A fitted model's guesses for materials that may not exist (not simulated directly):

According to ML-r²SCAN, Ba2S2O8 [Pm] has an estimated direct band gap of 6.56 eV.

According to ML-r²SCAN, Ga3AgY4 [Imma] has a reflectance at 450 nm of 52.4 %.

At the ML-r²SCAN+U shifted to the HSE06 gap level, Ca3Zn2Cr9P12O50 [P21/m] shows a zero-frequency electronic refractive index of 1.78.

According to ML-r²SCAN, Al2AuZnSr [P4/nmm] has a smallest eigenvalue of the unscreened plasma frequency tensor of 4.54 eV.

At the ML-r²SCAN+rVV10 with HSE06 band edges level, the Cr_Mg defect in Bi2Mg2Sr [P-3m1] (in the growth that favours it most) (remark: further charges may be stable) shows a defect formation energy at the valence band maximum (q = 0) of 0.93 eV.

At the ML-HSE06 level, NiB3H18N7O6 [P21] shows an estimated energy gap including spin-orbit interaction of 4.72 eV.

According to ML-r²SCAN+rVV10, Ca4SiP4 [P42/nmc] has a splitting between the lowest and second-lowest conduction bands of 0.41 eV.

According to ML-r²SCAN, Be2Zn2Tl2Ge3O11 [Imma] has a B/G of 2.16.

At the ML-r²SCAN level, GdMg3P3 [P213] shows an estimated volumetric deformation potential of the energy gap of 0.70 eV.

At the ML-r²SCAN level, RaGa2O4 [Cmcm] shows an elastic tensor component C44 of 40.4 GPa.

At the ML-r²SCAN+rVV10 shifted to the HSE06 gap level, HgH4SeO6 [Pna21] shows an energy at which direct absorption first reaches 10 per micrometre of 5.64 eV.

According to ML-r²SCAN+rVV10, the ordered AlP0.5As0.5 (101) surface [I-42d] has an estimated E_gap at the surface of 1.05 eV.